We used a machine-learned model to estimate what the named method would give for every value below; these are not calculations or measurements. Some random noise has been added.

System: a dopant-vacancy complex of composition GaV in germanium with Nb at an interstitial site attached (remark: all defects neutral); functional: ML-predicted HSE06; interstitial trapping energy: 2.14 eV.
Within the ML-predicted r2SCAN approximation, the interface segregation energy (lowest-energy interface site minus semiconductor bulk site) for Cl at an interstitial site at the interface between Zr3Si2 and Ge(110) (remark: an idealized interface) takes the value -3.08 eV.
Turning to one F atom in an interstitial position adjacent to S on a host lattice site in silicon, the ML-predicted HSE06 association energy (energy released on pairing, with all species neutral) amounts to about 1.96 eV.
At the ML-predicted HSE06 level, the binding energy (drop in energy from two distant neutral defects to one neutral pair) for a complex of substitutional Cl on the O site and the C_O substitutional defect at nearest-neighbour separation in In2O3 (Ia-3) is 0.98 eV.
The minimum segregation energy (interface minus semiconductor interior, at the most favourable site) for an interstitial vanadium atom located at the Ge(111)/Sn boundary (remark: an idealized interface), according to ML-predicted r2SCAN, is -2.75 eV.
Here the film-substrate work of separation (including relaxation, with the impurity remaining on the surface where it is more stable) for ZnF2(110) (rutile structure) coated with Fe(110), with Mg impurities at 9.7e14 cm⁻² at the boundary (remark: not checked against measurements) is given by ML-predicted r2SCAN as about 0.3 J/m².
According to ML-predicted r2SCAN, the dopant segregation energy (best interface site relative to the semiconductor interior, negative if the interface is preferred) for the Hf3Si2/Si(111) interface with S at a site normally held by Si (remark: an idealized interface) equals -2.21 eV.
The ML-predicted r2SCAN number for the bulk-to-interface segregation energy of a single Co interstitial at the interface of amorphous Tb2O3 on Si(001) (remark: an idealized interface; a learned potential made the glass) is about -1.41 eV.
Evaluating the neutral-state binding energy for a single Ni interstitial and one Se atom in place of a host O atom in adjacent positions in the HfSiO4 lattice with ML-predicted HSE06 gives 0.9 eV.
Note that the ML-predicted HSE06 interstitial-to-cluster binding energy for the complex formed when the B interstitial joins the vacancy-dopant cluster AlV in germanium (remark: all defects neutral) is 5.2 eV.
The best-site segregation energy (interface minus semiconductor interior) obtained with ML-predicted r2SCAN for Pt at an interstitial site at an interface site in the HfSn/SiGe(110) stack (remark: an idealized interface) is -2.8 eV.
For reference, the ML-predicted r2SCAN segregation energy per atom (most stable interface position minus a position inside the semiconductor) for substitutional Mg at the plane of contact between CaAl2 and Si(111) (remark: an idealized interface) is -2.4 eV.
Question: For one Mo atom in an interstitial position at an interface site in the Ca5Ge3/Si(110) stack (remark: an idealized interface), what is the best-site segregation energy (interface minus semiconductor interior) in ML-predicted r2SCAN? Answer: about -1.6 eV.
With the ML-predicted r2SCAN+rVV10 functional, the relaxed work of adhesion for the In(101)/Ti-ended Ti5Si3(0001) (Mn5Si3 structure) boundary decorated with S at an areal density of 2.1 nm^-2 (remark: this method has passed no lab check, and failed one on pairs that react) works out to 1.7 J/m².
Note that the ML-predicted HSE06 binding energy (cost of moving the two defects far apart, all species neutral) for a vacancy left by a missing Hf atom directly beside substitutional In on the Hf site in HfO2 (Pca21) is about -1.2 eV.
In ML-predicted HSE06, the incremental binding energy (separate cluster and interstitial minus the combined complex, all neutral) associated with Hf at an interstitial site added to a complex of one vacancy and one Sb on adjoining lattice sites in Ge is 3.16 eV.
